Rough figures, taken from calculations and perturbed at random.

The approximate r2SCAN+rVV10 with HSE06 band edges result for the valence band step from the top layer to the bottom layer of the 2D heterostructure MgBr2/WSe2 (remark: this method failed a lab check: barrier for holes) is 2.46 eV.
The value we adopt for the approximate HSE06 hybrid DFT metastable (0/−1) thermodynamic transition level above the valence band edge of Cu in an interstitial position in monoclinic hafnia (P21/c, monoclinic) is 5.5 eV.
For a system consisting of diffusion of Ir-site In via Ir vacancies in fcc iridium, the approximate r2SCAN meta-GGA Arrhenius activation energy for diffusion is 4.1 eV.
For antimony replacing silicon at site 1 (surrounded by 1 Ge and 3 Si) in atomic layer 3 of sample 3 of an amorphous Ti0.33(Si,Ge)0.67 contact on Si0.5Ge0.5, the segregation energy E_seg from the bulk at the approximate r2SCAN (VASP, relaxed) level of theory is about -0.4 eV.
In this work, the (0/−1) thermodynamic transition level above the valence band edge for Ga-site Cd next to Ga-site Mg in wurtzite gallium(III) nitride at the approximate r2SCAN meta-GGA level is about 0.24 eV.
For the electron injection barrier of Pnma ZrGe(110) on F-43m ZnSe(110) (remark: this method failed a lab check: a barrier's change between two metals on one substrate), approximate r2SCAN+rVV10 with HSE06 band edges yields 1.0 eV.
If you need the migration barrier in the (0 0 1) plane for Cl_{i} migration in ordered zinc-blende InGaAs2 (singly negative) (remark: The lowest form's or the saddle's largest moves, in the smaller cell and then in HSE06, add up to over 0.8 Å, so HSE06's value is less sure), approximate r2SCAN meta-GGA gives about 0.32 eV.
Approximate HSE06 + SOC conduction band step from the first layer to the second layer for the Al0.75In0.25P–AlSb0.3125P0.6875 heterointerface, strained to GaAs (001): 0.01 eV.
Method: approximate PBE0; property: metastable (−1/−2) thermodynamic transition level above the valence band edge; structure: Si-site B next to Si-site Mg in β-silicon nitride (P63/m, hexagonal); value: about 1.77 eV.
System: diffusion of Mo-site W via Mo vacancies in bcc molybdenum; functional: approximate r2SCAN meta-GGA; Arrhenius activation energy for diffusion: about 5.00 eV.
For reference, the approximate HSE06 + SOC ΔΦBn for B substituting for Si in the amorphous Ti0.50(Si,Ge)0.50 contact film on Si0.5Ge0.5 (site 4 with 3 Ti, 1 Ge and 2 Si neighbors, wide sample 9) is about 0.0 eV.
Approximate r2SCAN with HSE06 band edges predicts the hole injection barrier for W deposited on AlN (10-10) (remark: this method failed its lab check) to be about 2.87 eV.
Density functional theory with approximate HSE06 hybrid DFT puts the (−1/−2) thermodynamic transition level above the valence band edge for Ge on Al's site next to interstitial H in alpha-Al2O3 (R-3c) at 5.7 eV.
In the case of N-site C next to Al-site Si in w-aluminum nitride, the (+2/+1) thermodynamic transition level above the valence band edge from approximate PBE0 is 0.33 eV.
With exchange and correlation described by approximate HSE06 hybrid DFT, the E_bind for neutral defects (positive if bound) for H in an interstitial position next to O in an interstitial position in diamond-cubic germanium (Fd-3m, cubic) is 1.2 eV.
Entry for the 2D heterostructure MoSSe/MoS2: approximate r2SCAN+rVV10 with HSE06 band edges conduction band step from the bottom layer to the top layer = 0.22 eV.
Evaluating the ΔΦBn for B substituting for Si in plane 4 (site 4, 4 Si neighbors) at the a-Ti0.50Si0.50/Si interface, sample 1 with approximate r2SCAN (Ansatz, on VASP's structure) gives 0.48 eV.
